Formula, Symmetry, Method, Hole eff. mass [m_e]
SrIrF5, No. 15, ML-r2SCAN meta-GGA, 4.9
Rb3B6O10I, Fmm2, ML-r2SCAN meta-GGA, 4.6
SiF3, No. 132, ML-r2SCAN meta-GGA, 1.59
CaEu(CN2)Cl2, No. 8, ML-r2SCAN meta-GGA, 38
Mn2ScTaO6, No. 1, ML-r2SCAN+U, 6.7
CsTl4TcI3Cl6, No. 13, ML-r2SCAN+rVV10, 1.44
Np2OH8, No. 71, ML-r2SCAN+rVV10, 5.6
Li4TiTcO6, No. 5, ML-r2SCAN meta-GGA, 8.6
ordered InTe0.5Se2.5, No. 148, ML-r2SCAN+rVV10, 0.95
(H3O)K3(UO2)2(SeO3)4·H2O, No. 2, ML-r2SCAN+rVV10, 12.4
La3CeTi4Ga4Hg4O24, No. 2, ML-r2SCAN meta-GGA, 23.2
ReTeSBr2Cl2, No. 82, ML-r2SCAN+rVV10, 10.9
In12Ga4Rh2O15, No. 198, ML-r2SCAN meta-GGA, 7.0
SiI2Br, No. 12, ML-r2SCAN+rVV10, 2.17
CoMnSeO6, No. 15, ML-r2SCAN+U, 2.76
Li4V5O10, No. 1, ML-r2SCAN+U, 7.4